Estimates for ideal, clean interfaces

{"formula": "tetragonal Si₃Ge(112) [diamond structure (110)] covered by tetragonal MoB(001)", "xc": "ML-predicted r²SCAN+rVV10", "remark": "this method failed a lab check: work of separation", "work of separation per unit area [J/m2]": 2.68}
{"formula": "cubic ZrO₂(110) covered by tetragonal Mo₃B₂(201)", "xc": "ML-predicted r²SCAN+rVV10", "remark": "this method failed a lab check: work of separation", "work of separation per unit area [J/m2]": 2.1}
{"formula": "trigonal Rb₂PtC₂(10-10) covered by cubic Cu(110)", "xc": "ML-predicted r²SCAN+rVV10", "remark": "this method failed a lab check: work of separation", "work of separation per unit area [J/m2]": 0.49}
{"formula": "tetragonal WSi₂(101) covered by tetragonal CuAu(001)", "xc": "ML-predicted r²SCAN+rVV10", "work of separation per unit area [J/m2]": 3.54}
{"formula": "monoclinic HgCdO₂(11-1) covered by orthorhombic Ba₂ZnBi₂(011)", "xc": "ML-predicted r²SCAN+rVV10", "work of separation per unit area [J/m2]": 1.12}
{"formula": "trigonal CaI₂(0001) covered by cubic Rh₂P(110)", "xc": "ML-predicted r²SCAN+rVV10", "remark": "this method failed a lab check: work of separation", "work of separation per unit area [J/m2]": 0.45}
{"formula": "P4/mbm V3B2(100) on P42/mnm RuO2(101)", "xc": "ML-predicted r²SCAN+rVV10", "work of separation per unit area [J/m2]": 4.67}
{"formula": "orthorhombic ZrGe₂(010) covered by cubic LaRh₂(111)", "xc": "ML-predicted r²SCAN+rVV10", "work of separation per unit area [J/m2]": 3.08}
{"formula": "tetragonal WO₃(001) covered by cubic NaCl(110)", "xc": "ML-predicted r²SCAN+rVV10", "work of separation per unit area [J/m2]": 0.25}
{"formula": "cubic TmAu(111) covered by trigonal PtSe₂(0001)", "xc": "ML-predicted r²SCAN+rVV10", "work of separation per unit area [J/m2]": 2.09}
{"formula": "cubic K₂PdCl₆(111) covered by orthorhombic HfTe₅(010)", "xc": "ML-predicted r²SCAN+rVV10", "remark": "this method failed a lab check: work of separation", "work of separation per unit area [J/m2]": 0.2}
{"formula": "cubic Cr(100) covered by orthorhombic Cu₃Al(021)", "xc": "ML-predicted r²SCAN+rVV10", "work of separation per unit area [J/m2]": 2.77}
{"formula": "orthorhombic ScGe₂(010) covered by cubic TaC(100)", "xc": "ML-predicted r²SCAN+rVV10", "work of separation per unit area [J/m2]": 1.83}
{"formula": "P42/mnm MgH2(100) on I4/mmm Ba2ZrO4(110)", "xc": "ML-predicted r²SCAN+rVV10", "work of separation per unit area [J/m2]": 1.12}
{"formula": "cubic SrSe(100) covered by hexagonal ZrB₂(11-20)", "xc": "ML-predicted r²SCAN+rVV10", "remark": "this method failed a lab check: work of separation", "work of separation per unit area [J/m2]": 1.05}
{"formula": "cubic GaP(110) covered by cubic Sc₃InN(110)", "xc": "ML-predicted r²SCAN+rVV10", "remark": "this method failed a lab check: work of separation", "work of separation per unit area [J/m2]": 1.88}
{"formula": "cubic PaAs(100) covered by cubic Ag(100)", "xc": "ML-predicted r²SCAN+rVV10", "work of separation per unit area [J/m2]": 1.79}
{"formula": "hexagonal Y₅Si₃(10-10) covered by hexagonal Y₅Ge₃(10-10)", "xc": "ML-predicted r²SCAN+rVV10", "work of separation per unit area [J/m2]": 3.18}
{"formula": "cubic V₃Sb(110) covered by tetragonal Ti₂N(110)", "xc": "ML-predicted r²SCAN+rVV10", "work of separation per unit area [J/m2]": 4.7}
{"formula": "P-3m1 La2O3(0001) on C2/c MgGeO3(11-1)", "xc": "ML-predicted r²SCAN+rVV10", "work of separation per unit area [J/m2]": 1.36}
{"formula": "orthorhombic Cu₂ZnSiS₄(010) covered by cubic GdSb(100)", "xc": "ML-predicted r²SCAN+rVV10", "remark": "this method failed a lab check: work of separation", "work of separation per unit area [J/m2]": 0.86}
{"formula": "hexagonal InN(11-20) covered by tetragonal MnPt(101)", "xc": "ML-predicted r²SCAN+rVV10", "remark": "this method failed a lab check: work of separation", "work of separation per unit area [J/m2]": 2.04}
{"formula": "rhombohedral Bi₂Se₃(0001) covered by hexagonal ScTe(10-13)", "xc": "ML-predicted r²SCAN+rVV10", "remark": "this method failed a lab check: work of separation", "work of separation per unit area [J/m2]": 1.42}
{"formula": "hexagonal WS₂(0001) covered by hexagonal Zr₅Si₃(0001)", "xc": "ML-predicted r²SCAN+rVV10", "remark": "this method failed a lab check: work of separation", "work of separation per unit area [J/m2]": 1.25}
{"formula": "tetragonal CuAl₂(101) covered by cubic Ta(110)", "xc": "ML-predicted r²SCAN+rVV10", "work of separation per unit area [J/m2]": 3.75}
{"formula": "cubic VN(100) covered by cubic Pd₁₃Te₃(100)", "xc": "ML-predicted r²SCAN+rVV10", "work of separation per unit area [J/m2]": 1.97}
{"formula": "cubic TaN(100) covered by orthorhombic SrRuO₃(100)", "xc": "ML-predicted r²SCAN+rVV10", "work of separation per unit area [J/m2]": 2.5}
{"formula": "orthorhombic LiC(101) covered by hexagonal MoTe₂(0001)", "xc": "ML-predicted r²SCAN+rVV10", "work of separation per unit area [J/m2]": 0.3}
{"formula": "cubic Bi₂Ir₂O₇(100) covered by trigonal TiSe₂(0001)", "xc": "ML-predicted r²SCAN+rVV10", "work of separation per unit area [J/m2]": 0.55}
{"formula": "Pmc21 InGaN2(100) [wurtzite (11-20)] on P-3m1 CaZn2P2(10-11)", "xc": "ML-predicted r²SCAN+rVV10", "work of separation per unit area [J/m2]": 1.5}
{"formula": "tetragonal ZrH₂(101) covered by monoclinic TiO(20-1)", "xc": "ML-predicted r²SCAN+rVV10", "work of separation per unit area [J/m2]": 2.02}
{"formula": "cubic Ba₃SnO(111) covered by orthorhombic NiGe(101)", "xc": "ML-predicted r²SCAN+rVV10", "work of separation per unit area [J/m2]": 1.97}